cubic GaAs(100) on top of cubic CsBr(110) | ML-r²SCAN+rVV10 with HSE06 band edges | valence band lineup (GaAs measured from CsBr): 2.57 eV
amorphous Hf64La29Ni7 oxynitride with 47% N | ML-r²SCAN+rVV10 (remark: a learned potential made the glass) | formation energy relative to the pure elements: -2.68 eV per atom